* film of BaAgSb(10-12) on Ca4Sb2O(001): ML-r2SCAN+rVV10 with HSE06 band edges valence band offset Ev(BaAgSb) − Ev(Ca4Sb2O) 1.0 eV